These calculated values have been blurred a little, so none is exact

- WS2 (space group P63/mmc), interstitial Co [0], bulk 2H, unpaired electrons: 1: approximate HSE06 migration barrier (within the (0 0 1) plane) 1.37 eV
- monoclinic Ga2O3, C at a site normally held by O adjacent to the Be_Ga substitutional defect: approximate HSE06 (remark: Be_Ga–C_O(+5) has rearranged away from the named sites; Be_Ga–C_O(+5) may not be converged) energy released by the reaction Be_Ga(+1) + C_O(+4) → Be_Ga–C_O(+5) 4.89 eV
- silicon, P on Si's site next to interstitial C: approximate HSE06 +1/0 thermodynamic level (from VBM) 0.29 eV
- sapphire (Al2O3), Zn on Al's site next to Zn on Al's site: approximate HSE06 CBM-referenced depth of ε(+2/+1) 7.79 eV
- β-Si3N4, B on the Si site paired with B replacing a Si atom: approximate HSE06 energy of the -1/-2 transition above the valence band top 2.06 eV
- wurtzite GaN, nearest-neighbor pair of a fluorine interstitial and a lithium atom occupying a gallium site: approximate HSE06 (remark: Li_Ga–F_i can rearrange into a lower defect; F_i can rearrange into a lower defect) energy released by the reaction Li_Ga(-1) + F_i(0) → Li_Ga–F_i(-1) 1.65 eV
- 4H-SiC, P on C's site next to a vacancy of Si: approximate HSE06 (remark: P_C–v_Si(-1) can rearrange into a lower defect; P_C–v_Si can rearrange into a lower defect; v_Si can rearrange into a lower defect) binding energy of the -1 complex 3.7 eV
- cubic Y2O3 (space group Ia-3), complex of a Hf_Y substitution and Si on the Y site: approximate HSE06 neutral binding energy 1.46 eV
- zinc-blende GaP, Zn_Ga substitution paired with an extra, interstitial H atom: approximate HSE06 E_C − ε(0/-2) 0.21 eV
- monoclinic HfO2 (space group P21/c), substitutional Lu on the Hf site as a nearest neighbour of the Nb_Hf substitutional defect: approximate HSE06 thermodynamic charge transition level (-1/-2) from the valence band 4.46 eV
- sphalerite-type CdTe, As on Te's site next to Ga on Cd's site: approximate HSE06 neutral-state association energy 2.11 eV
- HfZrO4 (space group Pc), La on Hf's site next to Mg on Hf's site, an ordered alloy: approximate HSE06 0/-1 charge-state transition energy above the VBM 1.09 eV
- AlAs (space group F-43m), 0 state of S_i, zinc-blende: approximate r2SCAN kinetic barrier to long-range diffusion (in all three dimensions) 0.07 eV
- cuprite Cu2O, vacant Cu site and a single Cu vacancy on neighbouring sites: approximate HSE06 (remark: the host may rearrange around v_Cu–v_Cu(-1); the host may rearrange around v_Cu(0)) binding energy (positive if they attract) (v_Cu(-1) + v_Cu(0) → v_Cu–v_Cu(-1)) 0.35 eV
- GeO2 (space group P42/mnm), Sc migration by the vacancy mechanism, rutile, on Ge's site, paired with a vacancy of Ge, charge -5: approximate r2SCAN (remark: The guest and the vacancy have formal charges of one sign, so they may repel, and be kept together only by the definition) rate-limiting migration barrier (along [0 0 1]) 2.8 eV
- cubic GaAs, Cu on Ga's site next to interstitial Li: approximate HSE06 binding energy (positive if they attract) (Cu_Ga(-1) + Li_i(+1) → Cu_Ga–Li_i(0)) -0.05 eV
- HfSiO4 (space group I41/amd), titanium atom occupying a hafnium site beside substitutional lanthanum on the hafnium sublattice: approximate HSE06 transition level above valence band (+1/0) 0.58 eV
- tetragonal SrTiO3, V_Sr vacancy next to a missing Sr atom: approximate HSE06 (remark: sensitive to the host's soft mode; the perfect host can distort, which the reference lacks; v_Sr–v_Sr(-4) may not be converged) complex binding energy for total charge -4 0.32 eV
- wurtzite ZnO (space group P63mc), Ga_Zn-H_i pair: approximate HSE06 pair binding energy for a Fermi level at the valence band's top -0.27 eV
- ZnTe (space group F-43m), interstitially diffusing Zr carrying total charge +2, zinc-blende, unpaired electrons: 2: approximate r2SCAN (remark: The search reached its limit of time before it had tried every likely hop, so a lower path is likelier than usual; If the spin changes on the way, to 0 unpaired electrons, the barrier in r2SCAN could be as low as 1.25 eV) migration barrier (in all three dimensions) 1.87 eV
- periclase (MgO), B_Mg-Sc_Mg pair: approximate HSE06 +1/0 level, VBM-referenced 6.02 eV
- CuAu-I ordered InGaAs2 (space group P-4m2), complex of Be in place of one Ga atom and Zn in place of one Ga atom, an ordered alloy: approximate HSE06 binding energy (positive if they attract) (between neutral defects) -0.33 eV
- zinc-blende InP, P_In-Zn_In pair: approximate HSE06 +1/0 charge-state transition energy above the VBM 1.06 eV
- LaAlO3, interstitial He in the 0 charge state, rhombohedral: approximate r2SCAN activation energy for migration (in all three dimensions) 1.75 eV
- InGaZnO4 (space group P2/m), single O interstitial adjacent to a single Ga atom replacing Zn, an ordered alloy: approximate HSE06 energy released by the reaction Ga_Zn(+1) + O_i(0) → Ga_Zn–O_i(+1) -0.51 eV
- anatase (TiO2), substitutional N on the O site paired with the N_O substitutional defect at nearest-neighbour distance: approximate HSE06 (remark: a level of N_O–N_O may be missing) pair binding energy (N_O(-1) + N_O(-1) → N_O–N_O(-2)) -0.08 eV
- cubic BN, substitutional Si on the B site in the first coordination shell of a single N vacancy: approximate HSE06 (remark: v_N can rearrange into a lower defect) energy released by the reaction Si_B(+1) + v_N(-1) → Si_B–v_N(0) 4.44 eV
- c-In2O3, Sn_In-Zn_In complex: approximate HSE06 neutral binding energy 1.79 eV
- wurtzite AlN (space group P63mc), substitutional Hf on the Al site in the first coordination shell of Hf at a site normally held by Al: approximate HSE06 transition level below conduction band (+2/+1) 2.13 eV
- cubic diamond (C), one Sn atom in place of a host C atom in the first coordination shell of Sn substituting for C: approximate HSE06 (remark: Sn_C–Sn_C(0) may not be converged) complex binding energy for total charge 0 -4.31 eV
- low quartz (SiO2), N_O-V_O pair: approximate HSE06 (remark: N_O–v_O(+1) has rearranged away from the named sites; N_O–v_O(0) has rearranged away from the named sites) +1/0 ionization level above the VBM 3.57 eV
- diamond-cubic Ge (space group Fd-3m), Bi_Ge-C_Ge complex: approximate HSE06 defect-pair binding energy for Bi_Ge(+1) + C_Ge(0) → Bi_Ge–C_Ge(+1) 0.36 eV